Neither calculated nor measured, every value below is a machine-learned model's estimate of what the named method would find. Some random noise has been added.

The table lists the ML-predicted r2SCAN segregation energy (final minus initial energy as the dopant leaves the semiconductor interior for the best interface site) for substitutional Ga on the Si site in the interfacial region of YAu/Si(110) (remark: an idealized interface) as -1.2 eV.
The ML-predicted HSE06 data give the binding energy of the added interstitial for Si containing the Ag interstitial attached to a single Ga3V defect (remark: all defects neutral) as 3.34 eV.
The segregation energy per dopant atom obtained with ML-predicted r2SCAN for the Pt/Si(001) interface with an extra Mo atom between lattice sites (remark: an idealized interface) is -1.50 eV.
For reference, the ML-predicted r2SCAN interfacial work of separation for the Cu(111)/Ta3N5(011) (pseudobrookite structure) boundary decorated with a sheet density of 3.6e14 Zr atoms per cm² (remark: not checked against measurements) is 1.9 J/m2.
In ML-predicted r2SCAN, the segregation energy (negative when the best interface site is more stable than a site inside the semiconductor) associated with a substitutional Sb atom at the junction of IrO2 and Si(110) (remark: an idealized interface) is -1.0 eV.
The predicted minimum segregation energy (interface minus semiconductor interior, at the most favourable site) for an extra Au atom between lattice sites placed at the Er2Pt-on-Si(001) interface (remark: an idealized interface), using ML-predicted r2SCAN, is -3.9 eV.
Within ML-predicted r²SCAN+rVV10, the impurity-modified work of separation for an interface holding O impurities at 1.3e15 cm⁻² between Os(0001) and MoN(10-10) (δ-MoN structure) (remark: this method has passed no lab check, and failed one on pairs that react) comes to about 1.95 J/m2.
Applied to a Ni–Ti defect pair (Ni_i–Ti_i) in o-HfO2 (Pca21), ML-predicted HSE06 gives the binding energy (neutral defects, positive = bound) as 0.3 eV.
We report the ML-predicted r2SCAN impurity-modified work of separation for Sr(111) in contact with Ta2C(01-11) (anti-CdI2 structure) across an interface containing Cr at 1.67 monolayer coverage (remark: not checked against measurements) as 1.8 J/m2.
The entry for a sodium–tantalum defect pair (Na_i–Ta_i) in Si records the ML-predicted HSE06 complex binding energy (neutral defects, positive if bound) as about 0.9 eV.
In the ML-predicted HSE06 description of a cluster of two Al substituted next to a vacancy in α-germanium with the Mo interstitial attached, the attachment energy (one extra neutral interstitial joining a neutral cluster, positive if bound) is 2.2 eV.
The work of separation (relaxed, with the impurity staying on whichever surface gives the lower energy) that ML-predicted r²SCAN+rVV10 assigns to the Nb(110)/N-terminated Ta2N(-12-11) (ε-Fe2N structure) interface with an amount of N equivalent to 0.62 ML (remark: this method has passed no lab check, and failed one on pairs that react) is about 3.2 J/m2.
Going by ML-predicted r2SCAN, the bulk-to-interface transfer energy (dopant energy at the best interface site minus that in the semiconductor) for a single Hf interstitial at the boundary between Si(110) and a film of Er3Si5 (AlB2 type with ordered vacancies) (remark: an idealized interface) should be -2.57 eV.
At the ML-predicted r²SCAN+rVV10 level, the relaxed separation work for Bi(0001) on YOF(0001) (rhombohedral oxyfluoride structure) with B at 1.29 monolayer coverage trapped beneath the film (remark: this method failed a lab check: a work of adhesion's change between two substrates) is 0.3 J/m2.
Using ML-predicted HSE06, we find that the E<sub>bind</sub> (positive = bound) for neutral pair from neutral constituents for Y on Ge's site next to interstitial Al in zinc-blende SiGe (F-43m, an ordered alloy) is 2.85 eV.
The value we adopt for the ML-predicted HSE06 binding energy for neutral defects (positive = bound) of the complex formed by substitutional Au on the Ti site and interstitial Al in tetragonal SrTiO3 is 6.2 eV.
Applied to Cu(111) deposited over Cl at a dose of 4.4e14 cm^-2 on MgB2(10-11) (aluminium diboride structure) (remark: not checked against measurements), ML-predicted r2SCAN gives the relaxed separation work (lower of the values for leaving the impurity on the film or on the substrate) as about 0.0 J/m2.
